# Estimates from a network trained on simulations for known or invented materials (not first-principles results)

* ZrSiSe/monolayer PtS2 contact: ML-r2SCAN+rVV10 unrelaxed work of adhesion 0.28 J/m²
* TiN(100)/monolayer α-In2Se3 (octahedral In down) contact: ML-r2SCAN+rVV10 unrelaxed work of adhesion 1.04 J/m²
* RuAl(110)/monolayer PtSe2 contact: ML-r2SCAN+rVV10 unrelaxed work of adhesion 1.81 J/m²
* As(0001)/monolayer ZrSe2 contact: ML-r2SCAN+rVV10 unrelaxed work of adhesion 0.30 J/m²
* PdTe2/monolayer WSSe (S side down) contact: ML-r2SCAN+rVV10 unrelaxed work of adhesion 0.28 J/m²
* monolayer GeS on RuO2(110): ML-r2SCAN+rVV10 unrelaxed work of adhesion 2.06 J/m²
* Sb(01-12)/monolayer MoTe2 contact: ML-r2SCAN+rVV10 unrelaxed work of adhesion 0.37 J/m²
* ZrSiSe/monolayer BiOCl contact: ML-r2SCAN+rVV10 unrelaxed work of adhesion 0.22 J/m²
* NbSe2/monolayer GaTe contact: ML-r2SCAN+rVV10 unrelaxed work of adhesion 0.26 J/m²
* Td-MoTe2/monolayer TiS3 contact: ML-r2SCAN+rVV10 unrelaxed work of adhesion 0.32 J/m²
* Rh(100)/monolayer PdS2 contact: ML-r2SCAN+rVV10 unrelaxed work of adhesion 2.53 J/m²
* monolayer PbI2 on Pd(100): ML-r2SCAN+rVV10 unrelaxed work of adhesion 1.61 J/m²
* Zn(10-10)/monolayer MoTe2 contact: ML-r2SCAN+rVV10 unrelaxed work of adhesion 0.43 J/m²
* AuAl2(111)/monolayer GaTe contact: ML-r2SCAN+rVV10 unrelaxed work of adhesion 0.44 J/m²
* PtTe/monolayer ZrSe2 contact: ML-r2SCAN+rVV10 unrelaxed work of adhesion 0.30 J/m²
* TaN(100)/monolayer BiOI contact: ML-r2SCAN+rVV10 unrelaxed work of adhesion 0.85 J/m²
* NbS2/monolayer PtSe2 contact: ML-r2SCAN+rVV10 unrelaxed work of adhesion 0.32 J/m²
* Td-WTe2/monolayer BiOI contact: ML-r2SCAN+rVV10 unrelaxed work of adhesion 0.21 J/m²
* Cu(100)/monolayer WSSe (Se side down) contact: ML-r2SCAN+rVV10 unrelaxed work of adhesion 0.83 J/m²
* Ta2Se/monolayer HfSe2 contact: ML-r2SCAN+rVV10 unrelaxed work of adhesion 0.38 J/m²
* Cu3Au(111)/monolayer PdSe2 contact: ML-r2SCAN+rVV10 unrelaxed work of adhesion 1.46 J/m²
* Mo(100)/monolayer antimonene contact: ML-r2SCAN+rVV10 unrelaxed work of adhesion 4.33 J/m²
* NbC(100)/monolayer ZrNCl contact: ML-r2SCAN+rVV10 unrelaxed work of adhesion 0.64 J/m²
* Bi(0001)/monolayer TiS3 contact: ML-r2SCAN+rVV10 unrelaxed work of adhesion 0.35 J/m²